Machine-learning estimates, not calculations

the orthorhombic SrCaSi (100)/trirutile-type MgTa₂O₆ (100) interface was studied in ML-r2SCAN+rVV10, where its work of separation equals 1.12 J m-2.
Within ML-r2SCAN+rVV10, the C49 HfGe₂ (001)/body-centered cubic Li (100) interface is found to have a work of separation of 1.88 J m-2.
the body-centered cubic K (110)/antifluorite Be₂C (111) interface was studied in ML-r2SCAN+rVV10 (remark: this method failed a lab check: work of separation), where its work of separation equals 0.28 J m-2.
Within ML-r2SCAN+rVV10, P6/mmm BaAg5(10-10) on P63/mmc Os(10-10) is found to have a work of separation of 2.59 J m-2.
the cubic HfC (100)/rhombohedral FeBO₃ (101̄4) interface was studied in ML-r2SCAN+rVV10 (remark: this method failed a lab check: work of separation), where its work of separation equals 1.25 J m-2.
the hexagonal Hf₅Al₃N (101̄1)/tetragonal NbPd₃ (101) interface was studied in ML-r2SCAN+rVV10, where its work of separation equals 4.7 J m-2.
Within ML-r2SCAN+rVV10, the trigonal Cs₂PtC₂ (101̄0)/orthorhombic CaSnO₃ (100) interface is found to have a work of separation of 0.64 J m-2.
P-4m2 Si3Ge(110) [diamond structure (100)] on Cmc21 Sr2Nb2O7(010) was studied in ML-r2SCAN+rVV10, where its work of separation equals 0.76 J m-2.